All values below are estimates from a machine-learned model of what the named method would give, not calculations or measurements. Some random noise has been added.

Density functional theory with ML-predicted DFT (r2SCAN) puts the bulk-to-interface transfer energy (dopant energy at the best interface site minus that in the semiconductor) for Zn substituting for Ge located at the Ge(110)/Er3Si5 boundary (remark: an idealized interface) at -0.87 eV.
For a system consisting of the Ni(001)/TiO2-ended BaTiO3(001) boundary decorated with Si at a coverage of 1/2 ML (remark: this method failed a lab check: a work of adhesion's change between two substrates), the ML-predicted r²SCAN+rVV10 work of adhesion (energy per area to part the interface into relaxed surfaces, leaving the impurity where the energy is lower) is 2.0 J/m².
According to ML-predicted hybrid DFT (HSE06), the binding energy of the added interstitial for the defect in diamond-cubic germanium made by adding the Zn_i defect to a monovacancy with four Zn substituted in its first shell (remark: all defects neutral) equals 3.0 eV.
Using ML-predicted r²SCAN+rVV10, we find that the work of separation for the Cu(111)/Sr-ended SrMoO3(001) interface after the addition of 0.40 ML of Al (remark: this method has passed no lab check, and failed one on pairs that react) is about 2.0 J/m².
This section concerns the Pt(111)/baddeleyite-structured ZrO2(001) interface with 0.13 ML of C (remark: not checked against measurements), whose relaxed film-substrate work of separation in ML-predicted DFT (r2SCAN) is 0.77 J/m².
Density functional theory with ML-predicted hybrid DFT (HSE06) puts the complex binding energy for neutral defects (isolated defects minus complex) for Sb on In's site next to interstitial Zr in zinc-blende InP (F-43m) at 0.8 eV.
For C at an interstitial site at the boundary between Si(111) and a film of Yb (fcc) (remark: an idealized interface), ML-predicted DFT (r2SCAN) gives the interface segregation energy (referenced to the dopant inside the semiconductor, negative if the best interface site attracts it) as about -1.0 eV.
For a selenium–oxygen defect pair (Se_O–O_i) in wurtzite ZnO, the E_bind (neutral defects, positive means attraction) expected from ML-predicted hybrid DFT (HSE06) is 0.5 eV.
ML-predicted hybrid DFT (HSE06) binding energy (positive if they attract) (between neutral defects) for Ba on Al's site next to interstitial Li in α-Al2O3 (R-3c): 6.64 eV.
For a pair made of a C interstitial and an Al interstitial in CuAu-type GaInAs2 (chemically ordered alloy), we find the ML-predicted hybrid DFT (HSE06) binding energy of the complex (> 0 is attractive) for neutral defects to be 2.31 eV.
Q: What is the ML-predicted hybrid DFT (HSE06) binding energy (positive if they attract) (between neutral defects) for Bi on Ge's site next to interstitial Li in diamond-cubic Ge (Fd-3m)? A: 0.3 eV.
If ML-predicted DFT (r2SCAN) is used for the Sn(100)/Ta2O5(100) stack with 0.58 ML of Si between the layers (remark: not checked against measurements), the resulting impurity-modified work of separation is 0.44 J/m².
The ML-predicted hybrid DFT (HSE06) number for the binding energy for neutral pair from neutral constituents (positive = bound) of a pair made of a copper-site vacancy and copper-site indium in cuprite (Cu₂O) is 1.94 eV.
Within ML-predicted hybrid DFT (HSE06), the E_b (neutral defects, isolated defects minus complex) for a B–Sc defect pair (B(i)–Sc(i)) in rhombohedral AlLaO3 comes to 1.1 eV.
In the case of Ir(111) in contact with KCl(001) across an interface containing C at 2/3 monolayer coverage (remark: not checked against measurements), the relaxed work of separation (cost per unit area of detaching the film, with the impurity on the more favourable face) from ML-predicted DFT (r2SCAN) is 0.32 J/m².
